Surrogate-model predictions

alpha-quartz silicon(IV) oxide [P3221], F_i–Cr_i center
functional: ML-estimated hybrid DFT (HSE06)
remark: shallow levels aren't counted
acceptor level (−/0) below Ec: 1.84 eV

m-zirconium(IV) oxide, Cu_i–Al_Zr center
functional: ML-estimated hybrid DFT (HSE06)
remark: shallow levels aren't counted
double donor level (+/2+) below Ec: 4.44 eV